F-43m ZnS(110) on F-43m GaAs(110) by ML-r2SCAN+rVV10 with HSE06 band edges => valence band offset E<sub>v</sub>(ZnS) − E<sub>v</sub>(GaAs) -1.6 eV
XeF<sub>2</sub> (101)/As<sub>2</sub>Te<sub>3</sub> (001) heterointerface by ML-r2SCAN+rVV10 with HSE06 band edges => valence band offset E<sub>v</sub>(XeF<sub>2</sub>) − E<sub>v</sub>(As<sub>2</sub>Te<sub>3</sub>) -2.8 eV
BaF<sub>2</sub> (110)/tetragonal BaTiO<sub>3</sub> (100) heterointerface by ML-r2SCAN+rVV10 with HSE06 band edges => valence band offset E<sub>v</sub>(BaF<sub>2</sub>) − E<sub>v</sub>(BaTiO<sub>3</sub>) -2.6 eV
R-3m KYS2(10-11) on Fm-3m GeTe(100) by ML-r2SCAN+rVV10 with HSE06 band edges => valence band offset E<sub>v</sub>(KYS<sub>2</sub>) − E<sub>v</sub>(GeTe) -2.3 eV
ZnTiO<sub>3</sub> (10-14)/hexagonal GaN (10-10) heterointerface by ML-r2SCAN+rVV10 with HSE06 band edges => valence band offset E<sub>v</sub>(ZnTiO<sub>3</sub>) − E<sub>v</sub>(GaN) -1.6 eV
AlInP<sub>2</sub> (112) [zincblende (110)]/Dy<sub>2</sub>O<sub>3</sub> (110) heterointerface by ML-r2SCAN+rVV10 with HSE06 band edges (remark: 4f levels left out) => valence band offset E<sub>v</sub>(AlInP<sub>2</sub>) − E<sub>v</sub>(Dy<sub>2</sub>O<sub>3</sub>) 2.4 eV
P4/nmm LaOCl(001) on P21/c La2SiO5(10-1) by ML-r2SCAN+rVV10 with HSE06 band edges => valence band offset E<sub>v</sub>(LaOCl) − E<sub>v</sub>(La<sub>2</sub>SiO<sub>5</sub>) -0.6 eV
Fd-3m Ge(111) on P42/mnm MgH2(110) by ML-r2SCAN+rVV10 with HSE06 band edges => valence band offset E<sub>v</sub>(Ge) − E<sub>v</sub>(MgH<sub>2</sub>) 3.3 eV
Cu<sub>2</sub>O (110)/AgInS<sub>2</sub> (101) heterointerface by ML-r2SCAN+rVV10 with HSE06 band edges => valence band offset E<sub>v</sub>(Cu<sub>2</sub>O) − E<sub>v</sub>(AgInS<sub>2</sub>) 0.4 eV
Cu<sub>3</sub>TaSe<sub>4</sub> (110)/AgGaTe<sub>2</sub> (101) heterointerface by ML-r2SCAN+rVV10 with HSE06 band edges => valence band offset E<sub>v</sub>(Cu<sub>3</sub>TaSe<sub>4</sub>) − E<sub>v</sub>(AgGaTe<sub>2</sub>) -0.3 eV
BeO (0001)A/Ge (100) heterointerface, coincidence cell 4 by ML-r2SCAN+rVV10 with HSE06 band edges => valence band offset E<sub>v</sub>(BeO) − E<sub>v</sub>(Ge) -4.8 eV
SrNb<sub>2</sub>O<sub>6</sub> (101)/LaNbO<sub>4</sub> (110) heterointerface by ML-r2SCAN+rVV10 with HSE06 band edges => valence band offset E<sub>v</sub>(SrNb<sub>2</sub>O<sub>6</sub>) − E<sub>v</sub>(LaNbO<sub>4</sub>) -0.4 eV
ScNiSb (110)/Ba<sub>3</sub>P<sub>2</sub>O<sub>8</sub> (0001) heterointerface by ML-r2SCAN+rVV10 with HSE06 band edges => valence band offset E<sub>v</sub>(ScNiSb) − E<sub>v</sub>(Ba<sub>3</sub>P<sub>2</sub>O<sub>8</sub>) 4.2 eV
CuBr (100)/cubic GeTe (100) heterointerface, coincidence cell 2 by ML-r2SCAN+rVV10 with HSE06 band edges => valence band offset E<sub>v</sub>(CuBr) − E<sub>v</sub>(GeTe) -0.7 eV
AlF<sub>3</sub> (0001)/Si (111) heterointerface by ML-r2SCAN+rVV10 with HSE06 band edges => valence band offset E<sub>v</sub>(AlF<sub>3</sub>) − E<sub>v</sub>(Si) -6.8 eV
SrTiO<sub>3</sub> (100)/PbSe (100) heterointerface, coincidence cell 2 by ML-r2SCAN+rVV10 with HSE06 band edges => valence band offset E<sub>v</sub>(SrTiO<sub>3</sub>) − E<sub>v</sub>(PbSe) -2.6 eV
Fm-3m NaCl(100) on P21/m Bi2In4S9(001) by ML-r2SCAN+rVV10 with HSE06 band edges => valence band offset E<sub>v</sub>(NaCl) − E<sub>v</sub>(Bi<sub>2</sub>In<sub>4</sub>S<sub>9</sub>) -1.9 eV
CdTe (110)/monoclinic BiVO<sub>4</sub> (010) heterointerface by ML-r2SCAN+rVV10 with HSE06 band edges => valence band offset E<sub>v</sub>(CdTe) − E<sub>v</sub>(BiVO<sub>4</sub>) 2.2 eV
P-3m1 Ge2Sb2Te5(0001) on F-43m GaAs(100), fit 2 by ML-r2SCAN+rVV10 with HSE06 band edges => valence band offset E<sub>v</sub>(Ge<sub>2</sub>Sb<sub>2</sub>Te<sub>5</sub>) − E<sub>v</sub>(GaAs) -0.3 eV
HfSiO<sub>4</sub> (101)/ZnF<sub>2</sub> (101) heterointerface, coincidence cell 2 by ML-r2SCAN+rVV10 with HSE06 band edges => valence band offset E<sub>v</sub>(HfSiO<sub>4</sub>) − E<sub>v</sub>(ZnF<sub>2</sub>) 1.6 eV
Na<sub>2</sub>PtO<sub>2</sub> (010)/MoO<sub>3</sub> (100) heterointerface by ML-r2SCAN+rVV10 with HSE06 band edges => valence band offset E<sub>v</sub>(Na<sub>2</sub>PtO<sub>2</sub>) − E<sub>v</sub>(MoO<sub>3</sub>) 2.2 eV
4H SiC(11-20) on Fm-3m BaF2(111) by ML-r2SCAN+rVV10 with HSE06 band edges => valence band offset E<sub>v</sub>(SiC) − E<sub>v</sub>(BaF<sub>2</sub>) 5.3 eV
Fm-3m GeTe(100) on Ia-3 AgPF6(100) by ML-r2SCAN+rVV10 with HSE06 band edges => valence band offset E<sub>v</sub>(GeTe) − E<sub>v</sub>(AgPF<sub>6</sub>) 3.4 eV
AlNbO<sub>4</sub> (110)/Bi<sub>2</sub>S<sub>3</sub> (100) heterointerface by ML-r2SCAN+rVV10 with HSE06 band edges => valence band offset E<sub>v</sub>(AlNbO<sub>4</sub>) − E<sub>v</sub>(Bi<sub>2</sub>S<sub>3</sub>) -1.8 eV